Within ML-r²SCAN, a neutral vacant vanadium site in monoclinic Ti3VGa3SiNi (No. 8) (V-rich conditions) is found to have an E_form of 2.15 eV.
Within ML-r²SCAN, a neutral vacant P site in monoclinic BaNiP (No. 14) (P-rich conditions) is found to have an E_form of 3.71 eV.
A neutral vacant Ga site in orthorhombic Y2GaTe (No. 63) (Ga-rich conditions) was studied in ML-r²SCAN, where its E_form equals 2.71 eV.
A neutral vacant Be site in cubic HgBe3Se4 (No. 215) (Be-rich conditions) was studied in ML-r²SCAN, where its E_form equals 3.36 eV.
A neutral vacant O site in monoclinic NiCoSi2O6 (No. 15) (O-rich conditions) was studied in ML-r2SCAN+U, where its E_form equals 5.71 eV.
A neutral vacant O site in triclinic SrCaFe4O7 (No. 2) (O-rich conditions) was studied in ML-r2SCAN+U, where its E_form equals 4.06 eV.
Within ML-r2SCAN+rVV10, a neutral Cu vacancy in Cu2WS7 (Cm) (Cu-rich) is found to have an E_form of 1.25 eV.
A neutral vacant S site in monoclinic Tl4GeS4 (No. 9) (S-rich conditions) was studied in ML-r²SCAN, where its E_form equals 1.63 eV.
Within ML-r²SCAN, a neutral vacant Al site in hexagonal Hf5Al3Sc (No. 193) (Al-rich conditions) is found to have an E_form of 3.06 eV.
A neutral vacant P site in orthorhombic AcHf2P3 (No. 71) (P-rich conditions) was studied in ML-r²SCAN, where its E_form equals 3.55 eV.
A neutral vacant N site in tetragonal Sc25Mo5N29 (No. 83) (N-rich conditions) was studied in ML-PBEsol, where its E_form equals 1.44 eV.
A neutral vacant O site in orthorhombic Sc4GaSiO (No. 63) (O-rich conditions) was studied in ML-r²SCAN, where its E_form equals 6.34 eV.
A neutral vacant Ag site in monoclinic Ag2BeSiTeS3 (No. 8) (Ag-rich conditions) was studied in ML-r²SCAN, where its E_form equals 0.29 eV.
Within ML-r2SCAN+U, a neutral vacant O site in cubic Li4Ta2Mn5Ge3O18 (No. 230) (O-rich conditions) is found to have an E_form of 4.14 eV.
A neutral vacant S site in rhombohedral LiCaAlAsS (No. 166) (S-rich conditions) was studied in ML-r²SCAN, where its E_form equals 5.29 eV.
Within ML-r2SCAN+U, a neutral vacant Ca site in orthorhombic Ca2Nd2O5 (No. 59) (Ca-rich conditions) is found to have an E_form of 8.06 eV.
A neutral Se vacancy in Li2HgSnSe4 (I-42m) (Se-rich) was studied in ML-r2SCAN+rVV10, where its E_form equals 1.65 eV.
A neutral vacant Hf site in tetragonal HfTi2Ge (No. 86) (Hf-rich conditions) was studied in ML-r²SCAN, where its E_form equals 3.25 eV.
Within ML-r²SCAN, a neutral Ga vacancy in Al4Ga2O (I4/mmm) (Ga-rich) is found to have an E_form of 0.72 eV.
Within ML-r²SCAN, a neutral vacant Te site in orthorhombic La3GeTe2 (No. 70) (Te-rich conditions) is found to have an E_form of 4.55 eV.
Within ML-r²SCAN, a neutral Sn vacancy in Sr4Sn5GeO16 (Cm) (Sn-rich) is found to have an E_form of 9.69 eV.
Within ML-r²SCAN, a neutral vacant Mn site in orthorhombic LaScMn3Co (No. 71) (Mn-rich conditions) is found to have an E_form of 1.17 eV.
A neutral S vacancy in Ba2ThAs2S (P-3m1) (S-rich) was studied in ML-r²SCAN, where its E_form equals 5.02 eV.
A neutral vacant N site in orthorhombic Ba4N (No. 65) (N-rich conditions) was studied in ML-r²SCAN, where its E_form equals 1.94 eV.
A neutral vacant Sn site in trigonal Fe2SnGe (No. 156) (Sn-rich conditions) was studied in ML-r²SCAN, where its E_form equals 0.93 eV.
The neutral vacancy in rhombohedral elemental selenium (No. 166) (Se-rich conditions) was studied in ML-r2SCAN+rVV10, where its E_form equals 0.55 eV.
A neutral vacant Ni site in cubic MgNi2Sr (No. 225) (Ni-rich conditions) was studied in ML-r²SCAN, where its E_form equals -0.25 eV.
Within ML-r²SCAN, a neutral vacant La site in orthorhombic LaBO2Se (No. 36) (La-rich conditions) is found to have an E_form of 10.29 eV.
A neutral vacant Cd site in monoclinic Cd3ZnCoO6 (No. 15) (Cd-rich conditions) was studied in ML-r2SCAN+U, where its E_form equals 4.68 eV.
Within ML-r²SCAN, a neutral vacant Y site in cubic La7YAl8O24 (No. 221) (Y-rich conditions) is found to have an E_form of 13.60 eV.
A neutral vacant Se site in monoclinic Sm2SeI4 (No. 15) (Se-rich conditions) was studied in ML-r²SCAN, where its E_form equals 4.04 eV.
A neutral vacant Te site in tetragonal Mn3YTe4 (No. 121) (Te-rich conditions) was studied in ML-r2SCAN+rVV10, where its E_form equals 3.62 eV.